Estimated by a model fitted to DFT

Q: What does ML-HSE06 give for K on Si's site next to interstitial Na in α-quartz SiO2 in P3221?
A: The reaction energy gain for K_Si(-3) + Na_i(+1) → K_Si–Na_i(-2) is 3.05 eV.